Approximate values from a learned model for real and hypothetical materials.

We ran ML-DFT-r2SCAN on trigonal YPt3Mn8 [P3m1] and found that its optical reflectivity R at 633 nm is 53.2 %.